Task: estimate the ML-DFT (r2SCAN) result for the (110) surface of CdAl16Sn7O32 in Pm.
Answer: surface energy 1.04 J/m2

Q: What does ML-r2SCAN+U give for Zn2CrC6 in P21/c?
A: The bulk modulus is 95 GPa.

Q: What does ML-r2SCAN+rVV10 give for Sr8Fe2NiIr2 in Fd-3m?
A: The estimated band gap is 0.00 eV.

Task: estimate the ML-hybrid DFT (HSE06) result for amorphous aluminum yttrium silicon oxide (Al0.39Y0.34Si0.27O1.635) (remark: a learned potential made the glass).
Answer: estimated gap with tail states 5.54 eV

Task: estimate the ML-r2SCAN+rVV10 result for the point defect V_{Te}^{0} in Fr5InTe4 in P-42m (Te-rich).
Answer: defect formation energy 2.44 eV

Q: What does ML-DFT (r2SCAN) give for K3Y2GaFe2O9 in Pm?
A: The electronic permittivity is 3.71.

Task: estimate the ML-DFT (r2SCAN) result for SrN in C2/m.
Answer: hole mass 1.76 m_e

Task: estimate the ML-r2SCAN+D3 result for amorphous As21Sb12Ge6Se61 (remark: a learned potential made the glass).
Answer: formation energy -0.10 eV/atom